Predictions of a model fitted to DFT for real and hypothetical materials.

ZrHf2O6 [P-31m, No. 162] | ML-DFT-r2SCAN | shear modulus 107 GPa
V3BeC [Cmcm, No. 63] | ML-DFT-r2SCAN | shear modulus 125 GPa
Zr3Sc7N9 [I4/m, No. 87] | ML-DFT-r2SCAN | shear modulus 156 GPa
V3Fe2Pt10S30 [P1] | ML-r2SCAN+rVV10 | shear modulus 25.2 GPa
Dy2Fe3B6 [C2/c, No. 15] | ML-DFT-r2SCAN | shear modulus 138 GPa
SrAg4N2 [R-3m, No. 166] | ML-r2SCAN+rVV10 | shear modulus 24.8 GPa
BaCaInN [Cmcm, No. 63] | ML-r2SCAN+rVV10 | shear modulus 22.4 GPa
Na2Yb2MnRu12O19 [C2/m, No. 12] | ML-DFT-r2SCAN | shear modulus 70 GPa